Calculated results with some random noise added

approximate HSE06 run on α-Al2O3, V_Al vacancy beside a Zn_Al substitution (remark: Zn_Al–v_Al(+2) can rearrange into a lower defect; Zn_Al–v_Al can rearrange into a lower defect; v_Al(+2) can rearrange into a lower defect; the host may rearrange around v_Al(+2); v_Al can rearrange into a lower defect) finished: defect-pair binding energy for Zn_Al(0) + v_Al(+2) → Zn_Al–v_Al(+2) = 0.03 eV
approximate HSE06 run on silicon, nearest-neighbor pair of B on the Si site and B at a Si site finished: binding energy with pair and constituents neutral = 0.03 eV
approximate HSE06 run on baddeleyite (ZrO2), Ga_Zr-V_O complex finished: binding energy (positive if they attract) (Ga_Zr(-1) + v_O(-1) → Ga_Zr–v_O(-2)) = 1.12 eV
approximate HSE06 run on monoclinic HfO2 (space group P21/c), F in place of one O atom next to S substituting for O (remark: a level of F_O–S_O may be missing) finished: binding energy, neutral complex from neutral partners = 0.61 eV
approximate HSE06 run on ZB GaAs, complex of one Te atom in place of a host As atom and Zn on the Ga sublattice at nearest-neighbour separation finished: binding energy evaluated at mid-gap = 0.42 eV
approximate HSE06 run on wurtzite GaN, nearest-neighbour pair of the C-on-N substitution and O occupying one N site finished: equilibrium binding energy at the conduction band's bottom = 0.73 eV